Learned estimates of DFT results for materials that may not exist (not calculations)

## CaFe2O4-type SrY2O4(001)/cubic NaF(100) junction
ML-r2SCAN+rVV10 results
interface dipole (ID): 1.2 eV

## I41/amd YSi2(001) on P63/mmc Na3P(0001), fit 2
ML-r2SCAN+rVV10 results
interface dipole (ID): 2.2 eV

## bcc Nb(110)/orthorhombic BaNb2O6(001) junction, fit 2
ML-r2SCAN+rVV10 results
interface dipole (ID): 1.3 eV

## cubic AlP(110)/orthorhombic SrBi2Ta2O9(100) junction
ML-r2SCAN+rVV10 results
interface dipole (ID): -0.3 eV